Rough figures, taken from calculations and perturbed at random

| Formula | Symmetry | Case | Functional | Remark | (1-/2-) level relative to the valence band maximum [eV] |
|---|---|---|---|---|---|
| cubic yttria | Ia3̄ | Ge_Y defect | approximate HSE06 | some electrons of Ge_Y(-2) may be the host's own | 6.01 |